Output of a DFT surrogate for real and hypothetical materials (not calculations):

amorphous SiO2/HfO2 with an oxide layer of 75% Tb and 25% Ga | ML-r2SCAN meta-GGA (remark: a learned potential made the glass; this method failed a lab check; the HfO2 is largely crystalline) | gate threshold voltage shift -0.321 V
RaSrRhTaO6 in F-43m | ML-r2SCAN meta-GGA | enthalpy of formation -2.68 eV/atom
PbSe(100) on top of AcCl3(11-20), coincidence cell 2 | ML-r2SCAN+rVV10 (remark: this method failed a lab check) | work of interfacial separation 0.25 J/m2
Sr0.5Pb0.5SnO3/Sr0.5Ca0.5ZrO3 on KTaO3(001) | an ML model of a dielectric-dependent hybrid + spin-orbit coupling (remark: this method failed a lab check) | conduction band lineup (Sr0.5Ca0.5ZrO3 measured from Sr0.5Pb0.5SnO3) 1.64 eV
Am2MgNiO6 in P21/c | ML-r2SCAN meta-GGA | enthalpy of formation -2.63 eV/atom
Ba5Mn2Al2IrO13F in P63/mmc | ML-r2SCAN meta-GGA | effective hole mass 10.7 m0
Ca2Sn(001)/Nb2O5(100) stack | ML-r2SCAN+rVV10 with HSE06 band edges | valence band lineup (Ca2Sn measured from Nb2O5) 4.13 eV
SiSbSe glass (atomic ratio Si:Sb:Se = 12:23:65) | ML-r2SCAN meta-GGA (remark: a learned potential made the glass) | zero-frequency dielectric constant 15.0
tin (Sn) in R-3m, isolated Rh solute atom | ML-r2SCAN+rVV10 | solution energy relative to the elemental solute 0.31 eV
Ce2OCl3 in C2/m | ML-r2SCAN+U | estimated band gap 0.54 eV
Mg2InSbN4 (110) surface in Pmn21 | ML-r2SCAN+rVV10 | specific surface energy 1.58 J/m2
CuAl2(101) contact to As2O5(101) | ML-r2SCAN+rVV10 with HSE06 band edges (remark: this method failed a lab check) | n-type barrier height 0.11 eV